# Properties predicted by machine learning for known or invented materials (not simulated directly)

| compound | method | remark | Young's modulus [GPa] |
|---|---|---|---|
| amorphous (Sn0.83Si0.09Hf0.08)O2 | ML-r²SCAN+rVV10 | a learned potential made the glass | 122 |
| amorphous Hf/Zr-doped Ta2O5 (13 cation % Hf and 10 cation % Zr) | ML-r²SCAN+rVV10 | a learned potential made the glass | 101 |
| amorphous Si-P-B-O (cation ratio Si:P:B = 55:36:9) | ML-r²SCAN+rVV10 | a learned potential made the glass | 56 |
| amorphous Ge20Hf26Ga12Se42 | ML-r²SCAN+rVV10 | a learned potential made the glass | 59 |
| amorphous Y40P36Al24 oxide | ML-r²SCAN+rVV10 | a learned potential made the glass | 89 |
| amorphous Mg-Nb-O (cation ratio Mg:Nb = 63:37) | ML-r²SCAN+rVV10 | a learned potential made the glass | 109 |
| amorphous titanium-germanium-antimony-tellurium (14 at.% Ti, 3 at.% Ge, 62 at.% Sb and 21 at.% Te) | ML-r²SCAN+rVV10 | a learned potential made the glass | 34 |
| amorphous Zr-Ta-Ti-O (cation ratio Zr:Ta:Ti = 71:22:7) | ML-r²SCAN+rVV10 | a learned potential made the glass | 128 |